- orthorhombic silver aluminum oxide, Cr_{Al} center: ML-HSE (remark: further charges may be stable) (0/+) donor level above the valence band 1.56 eV
- a-GeSiAlOx (Ge:Si:Al = 51:33:16): ML-r²SCAN+rVV10 (remark: a learned potential made the glass) density 3.07 g/cm^3
- Ir2 Si3 Te3 in No. 148: ML-r²SCAN+rVV10 effective mass of holes 0.207 m_0
- BaCuAs in P63/mmc, Cr on Cu's site: ML-r²SCAN with HSE06 band edges (remark: further charges may be stable) (0/+) donor level above the valence band 0.13 eV